Learned estimates of DFT results for real and hypothetical materials (not calculations)

compound & symmetry & functional & shear wave velocity [km s⁻¹] \\
\hline
C15 Ni$_2$Y & - & ML-r²SCAN & 2.6 \\
Ga$_4$Cr$_4$Ca$_3$ & I$\bar{4}$3m, #217 & ML-r²SCAN & 2.9 \\
AuMgZrGe$_2$ & P6$_3$/mmc, #194 & ML-r²SCAN & 2.0 \\
PtPdLu$_2$ & P4/mmm, #123 & ML-r²SCAN & 1.8 \\
Cu$_3$Ga$_4$Mn$_3$Sc$_2$ & I4$_1$/amd, #141 & ML-r²SCAN & 3.0 \\
Hf$_2$Sb$_3$Te & Pnnm, #58 & ML-r²SCAN+rVV10 & 2.3 \\
Sb$_3$H$_9$SeCl & P2$_1$/m, #11 & ML-r²SCAN+rVV10 & 1.4 \\
Rh$_2$HfY & P4/mmm, #123 & ML-r²SCAN & 1.9 \\